None of the values below was calculated or measured; each is a machine-learned estimate of what the named method would yield. Some random noise has been added.

For the first-neighbour pair formed by a single Ag interstitial and As occupying one O site in GeO2 (P3121) (remark: all defects neutral), the surrogate HSE06 binding energy is 3.0 eV.
[surrogate r2SCAN] The relaxed adhesion energy (work per area to split the interface, minimized over which surface keeps the impurity) for the Sn(100)/tetragonal zirconia-type ZrO2(001) boundary decorated with 4.2 B atoms per square nanometre (remark: not checked against measurements) is about 0.4 J/m².
The surrogate HSE06 result for the pair binding energy of the nearest-neighbour configuration of the Zn_Ge substitutional defect and a single Cd atom replacing Ge in Ge (Fd-3m) (remark: all defects neutral) is 0.8 eV.
In the case of interstitial Al at the interface of NiSi2 on Ge(110) (remark: an idealized interface), the segregation energy per atom (most stable interface position minus a position inside the semiconductor) from surrogate r2SCAN is about -1.81 eV.
Within the surrogate HSE06 approximation, the binding energy (drop in energy from two distant neutral defects to one neutral pair) for germanium with a substitutional Ni atom sitting right next to one Mg atom in place of a host Ge atom takes the value 1.0 eV.
For a system consisting of the Sn(100)/Mo5Si3(101) (W5Si3 structure) junction incorporating 1.2e15 Cl atoms per square centimetre (remark: this method has passed no lab check, and failed one on pairs that react), the surrogate r2SCAN+rVV10 separation energy per unit area (after relaxation, impurity kept on the side that minimizes the energy) is 0.8 J/m2.
Surrogate r2SCAN | Au(001) deposited over 3.1 S atoms per square nanometre on ReB2(10-10) (rhenium diboride structure) (remark: not checked against measurements) | relaxed adhesion energy (work per area to split the interface, minimized over which surface keeps the impurity) | 1.4 J/m²
Estimated relaxed film-substrate work of separation for CuZn(110) bonded to MoB2(01-12) (rhombohedral MoB2 structure) with O at a coverage of 1/4 ML in between (remark: not checked against measurements) (surrogate r2SCAN): 1.5 J/m2.
The surrogate HSE06 prediction for the association energy (energy released on pairing, with all species neutral) of the Fe-on-Hf substitution next to the Ge_Si substitutional defect in HfSiO4 is about 1.0 eV.
